Sr2PdAl4B3 (I-43m)
functional: ML-r²SCAN
plasma energy: 3.31 eV

orthorhombic Mg5 Y3 Zn6 (C222)
functional: ML-r²SCAN
plasma energy: 3.65 eV

tetragonal Cr1 Mo4 Nb5 (P4/mmm)
functional: ML-r²SCAN
plasma energy: 6.47 eV

YCo4Al3 (P21/m)
functional: ML-r²SCAN
plasma energy: 2.36 eV

monoclinic Co5 Li8 P9 Y1 (Pm)
functional: ML-r²SCAN
plasma energy: 2.23 eV

Nb5NiIr8Rh10 (P3m1)
functional: ML-r²SCAN
plasma energy: 3.74 eV

tetragonal Co1 Ga2 Nb5 (I4/mcm)
functional: ML-r²SCAN
plasma energy: 2.49 eV

CrAg2Ni8 (C2/m)
functional: ML-r²SCAN
plasma energy: 3.29 eV

tetragonal B1 Ca1 Co2 P1 (I4mm)
functional: ML-r²SCAN
plasma energy: 3.67 eV

tetragonal Cu1 Ge1 Sb1 Zr1 (P4/nmm)
functional: ML-r²SCAN
plasma energy: 3.09 eV

tetragonal Bi2 Ca3 Pb2 Pd3 Zn1 (P-4m2)
functional: ML-r²SCAN
plasma energy: 3.56 eV

tetragonal La1 Ni2 P4 (I4/mmm)
functional: ML-r²SCAN
plasma energy: 3.47 eV

tetragonal Bi2 La2 Te1 Th2 (P4mm)
functional: ML-r²SCAN
plasma energy: 3.24 eV

monoclinic Al8 Ir1 Pd4 Ta10 (C2/m)
functional: ML-r²SCAN
plasma energy: 2.76 eV

tetragonal Cu2 Ga3 Ru1 Y6 Zn8 (P42/mnm)
functional: ML-r²SCAN
plasma energy: 2.54 eV

tetragonal Al1 Ni1 Te2 (I-42d)
functional: ML-r²SCAN+rVV10
plasma energy: 2.49 eV